Rough figures, taken from calculations and perturbed at random

Q: What does approximate HSE06 give for a nearest-neighbor Hf_Si–Ge_Si pair in α-quartz SiO2?
A: The (0/-1) charge transition level above the VBM is 6.46 eV.

Q: What does approximate HSE06 give for a nearest-neighbor Hf_Al–Hf_Al pair in AlN?
A: The (+1/0) charge transition level above the VBM is 4.52 eV.

Q: What does approximate HSE06 give for a nearest-neighbor O_i–O_i pair in orthorhombic HfO2 [Pca2_1, no. 29]?
A: The (0/-2) charge transition level above the VBM is 2.48 eV.

Task: estimate the approximate HSE06 result for C on O's site next to Y on Hf's site in HfZrO4 [Pc] (an ordered alloy).
Answer: (-1/-2) charge transition level above the VBM 3.36 eV

Q: What does approximate HSE06 give for a nearest-neighbor V_Al–C_Al pair in α-Al2O3?
A: The (+1/0) charge transition level above the VBM is 0.74 eV.

Q: What does approximate HSE06 give for Al on Ga's site next to Mn on Ga's site in wurtzite GaN [P63mc]?
A: The (0/-1) charge transition level above the VBM is 1.43 eV.

Task: estimate the approximate HSE06 result for a nearest-neighbor C_O–Al_Zr pair in m-ZrO2.
Answer: (+3/+2) charge transition level above the VBM 3.55 eV

Task: estimate the approximate HSE06 result for a nearest-neighbor V_O–Hf_Y pair in C-type Y2O3.
Answer: (-1/-2) charge transition level above the VBM 5.17 eV